Estimated by a model fitted to DFT

When Fm-3m Ag(100) on Cmcm Nb2B3(010) is calculated with ML-predicted r2SCAN+rVV10, the work of separation is 2.7 J/m².

When I4$_1$/amd TbPO$_4$(100)/P2$_1$/c CaTiSiO$_5$(100) is calculated with ML-predicted r2SCAN+rVV10, the work of separation is 0.88 J/m².

We ran ML-predicted r2SCAN+rVV10 on Pm-3m TbHg(100) on Cmcm HfGe2(010) and found that its work of separation is 3.12 J/m².

When Pnma Ni$_3$B(010)/P4$_2$/mnm IrO$_2$(100) is calculated with ML-predicted r2SCAN+rVV10, the work of separation is 3.7 J/m².

When Fm$\bar{3}$m NdTe(100)/Cmcm ScGe(111) is calculated with ML-predicted r2SCAN+rVV10, the work of separation is 1.12 J/m².

When Pm-3m TmAu(111) on Pbcn FeAl3Si2(001) is calculated with ML-predicted r2SCAN+rVV10, the work of separation is 2.96 J/m².

When Fm$\bar{3}$m Cu(110)/Fddd TiSi$_2$(111) is calculated with ML-predicted r2SCAN+rVV10, the work of separation is 2.8 J/m².

We ran ML-predicted r2SCAN+rVV10 on P6$_3$/mmc AuSn(10$\bar{1}$0)/I4/mmm ZrH$_2$(101) and found that its work of separation is 1.46 J/m².